Values estimated by a neural network for known or invented materials.

* Bi8 Rh3 Y4 (space group P-4m2): ML-r²SCAN+rVV10 ħω_p 4.13 eV
* Co2 Ge2 Np2 S9 Tl2 (space group P2_1/m): ML-r2SCAN (remark: without LO-TO splitting) ω_max(Γ) 390 cm^-1
* amorphous Pb0.43Si0.28P0.16B0.13O1.585: ML-r²SCAN with HSE06's shift (remark: a learned potential made the glass; this method failed a lab check) predicted optical gap E_opt from Tauc extrapolation 4.22 eV
* Nb2Pd8Mg (space group Immm): ML-r2SCAN ħω_p 3.21 eV